Estimates for ideal, clean interfaces

Task: estimate the ML-estimated r²SCAN+rVV10 result for P-3m1 SiTe2(0001) on top of Pm-3m CoAl(110).
Answer: interface separation energy 1.64 J m-2